La2Tm3Al3Ga2O15 [C2], calculated at 300 K / ML-r2SCAN+U / frequency ω at which the normalized cumulative κL reaches 50%: 55.7 cm^-1
Ba2Pt3Mn [P63/mmc] / ML-r2SCAN / ε2^inter(3 eV): 12.9
La2Co2AlC [Immm] / ML-r2SCAN / average speed of sound: 2.42 km/s
TlICl [P3] / ML-r2SCAN+SOC / conduction-band spin-splitting coefficient α: 0.2934 eV Å